Machine-learning estimates, not calculations

formula, space group, case, theory, result
MgO, -, "diffusing Co interstitials carrying total charge +2, rock-salt", ML-estimated r2SCAN, migration enthalpy 0.53 eV
beta-Ga2O3, C2/m, Fe on Ga's site next to Sb on Ga's site, estimated HSE06, E_B (neutral) 0.11 eV